None of the values below was calculated or measured; each is a machine-learned estimate of what the named method would yield. Some random noise has been added.

Surrogate r2SCAN segregation energy (minimum dopant energy over interface sites minus its energy within the semiconductor) for the S_i defect at the interface of HfRh on Si(001) (remark: an idealized interface): -1.97 eV.
With surrogate r2SCAN, the work of separation for Hf-ended HfB2(0001) (aluminium diboride structure) coated with Sb(0001), with 6.9 atoms/nm² of S at the boundary (remark: not checked against measurements) is 0.0 J/m².
For a layer of Al(111) on a substrate of CrB-type TaB(101) with F at 8.5 atoms per nm² sandwiched between them (remark: not checked against measurements), the separation energy per unit area (after relaxation, impurity kept on the side that minimizes the energy) at the surrogate r2SCAN level of theory is about 1.9 J/m².
At the surrogate HSE06 level, the pair binding strength (energy by which the neutral pair lies below its separate neutral constituents) for Ge containing one Cu atom in place of a host Ge atom and Sn substituting for Ge as nearest neighbours is 0.28 eV.
In the case of a defect pair in SiGe with the H interstitial next to the B-on-Si substitution, the pair stabilization energy (energy saved by combining two neutral defects into a neutral complex) from surrogate HSE06 is 1.50 eV.
Surrogate HSE06 predicts the binding energy (drop in energy from two distant neutral defects to one neutral pair) for the Cl interstitial and an interstitial N atom on neighbouring sites in zircon, ZrSiO4 to be 3.4 eV.
Note that the surrogate HSE06 pair binding energy (neutral charge states, negative if unbound) for the Co_Ge substitutional defect directly beside an extra Ta atom between lattice sites in SiGe, ordered as zinc blende (the real alloy is random) is 2.9 eV.
Applied to the Ag(001)/MgF2(110) (rutile structure) interface after the addition of F at 11.1 atoms per nm² (remark: this method failed a lab check: a work of adhesion's change between two substrates), surrogate r2SCAN+rVV10 gives the work of separation after relaxation as about 1.03 J/m².
Estimated pair binding energy for S substituting for Si and the In_Ge substitutional defect side by side in SiGe, ordered as zinc blende (the real alloy is random) (remark: all defects neutral) (surrogate HSE06): 2.23 eV.
For interstitial Ag adjacent to Sc at a site normally held by Si in SiGe (F-43m), the surrogate HSE06 binding energy (cost of moving the two defects far apart, all species neutral) is 1.68 eV.
[surrogate r2SCAN] The bulk-to-interface transfer energy (dopant energy at the best interface site minus that in the semiconductor) for the O_i defect at the plane of contact between Sb and SiGe(001) (remark: an idealized interface) is about -0.6 eV.
